All results below come from a machine-learned surrogate that estimates what the named method would give; none is a calculation or measurement. Some random noise has been added.

With exchange and correlation described by ML-HSE06, the binding energy Eb (neutral pair from neutral constituents, energy cost of separating the pair) for a pair made of a missing beryllium atom and oxygen-site phosphorus in wurtzite BeO (P63mc) is about 7.5 eV.
The table lists the ML-HSE06 binding energy (positive if they attract) (between neutral defects) for substitutional manganese on the germanium site neighboring substitutional scandium on the germanium site in zinc-blende Si0.5Ge0.5 (long-range-ordered alloy) as about 1.0 eV.
The value we adopt for the ML-HSE06 binding energy for neutral pair from neutral constituents (positive if bound) of the complex formed by Sb on the O site and Br on the O site in quartz (SiO2) (P3_221, #154) is 3.3 eV.
The short answer is that the ML-r2SCAN segregation energy (dopant energy at the best interface site minus that inside the semiconductor) for a substitutional Se atom at the interface that Ge(001) forms with HfO2 (remark: an idealized interface; a learned potential made the glass) is -1.3 eV.
Entry for TiAl(101) on HfO2(210) (polar orthorhombic hafnia type) with O at a dose of 9.6e14 cm^-2 between them (remark: not checked against measurements): ML-r2SCAN film-substrate work of separation (including relaxation, with the impurity remaining on the surface where it is more stable) = about 0.9 J/m2.
Modelling a substitutional In atom sitting between the NbGe2 (CrSi2 type) film and the Si(001) surface (remark: an idealized interface) with ML-r2SCAN, one finds that the segregation energy (best interface site versus semiconductor bulk, negative values favour pile-up) is -0.82 eV.
We report the ML-HSE06 binding energy E_b (neutral defects, positive = bound) for the complex formed by a gold interstitial defect and a magnesium substitutional in diamond-cubic Ge (Fd-3m) as 2.2 eV.
Using ML-r2SCAN+rVV10, we find that the separation energy per unit area (after relaxation, impurity kept on the side that minimizes the energy) for the Al(111)/Ti-terminated aluminium diboride-type TiB2(0001) junction incorporating 5.4 Cr atoms per square nanometre (remark: this method has passed no lab check, and failed one on pairs that react) is 4.5 J/m2.
For As on the Si sublattice sitting between the Ni3Si film and the SiGe(001) surface (remark: an idealized interface), the dopant segregation energy at the ML-r2SCAN level of theory is about -0.8 eV.
